Approximate values from a learned model for possibly hypothetical materials.

* BaSrHf2Ti2N6 [Pmm2], (001) surface: ML-DFT (r2SCAN) γ_surf 0.49 J/m²
* CsSiO4H3 [R-3]: ML-r2SCAN+rVV10 static dielectric constant κ 5.71